Students should remember that intermetallic Eu$_2$Sn (space group Pnma, #62) has an ML-estimated formation enthalpy of -0.78 eV/atom.
Property summary for Rb$_2$La$_2$Ti$_{2.7}$Sn$_{0.3}$O$_{10}$ (I4/mmm, #139): ML-estimated highest optical phonon frequency, 892 cm⁻¹.
Q: What is the ML-estimated bandgap of Dy$_3$Fe$_{0.46}$Ni$_{0.04}$GeS$_7$?
A: 1.52 eV.
Figure 3. Structure of Ca$_3$Si$_2$P$_4$ (P2$_1$/c, #14), whose ML-estimated average volume per atom is 21 Å³ per atom.
For comparison, Au$_8$PdGa$_2$Yb$_{10}$Ba has an ML-estimated Debye temperature θ_D of 130 K.
The ML-estimated θ_D of CaCu$_2$Sb$_2$ (calcium copper antimonide) is 214 K.
At 300 K, intermetallic TiBi has an ML-estimated enthalpy of formation of -0.47 eV per atom.
CsCuSnSe3, ML-estimated atomic volume Ω: 31 Å^3 (RT)
Actually the ML-estimated work function of CsFe$_2$P$_2$ (cesium iron phosphide) is 1.93 eV.
It is well established that the ML-estimated band gap of V$_{1.5}$P$_{0.5}$O$_3$ is 1.2 electronvolts.
One useful number: GaNbO$_7$Y$_2$ has an ML-estimated shear modulus of 90 GPa.
Meanwhile, the ML-estimated room-temperature thermal conductivity of Bi$_4$PbS$_7$ (bismuth lead sulfide) (Pmn2$_1$, #31) is 0.0057 W/(cm K).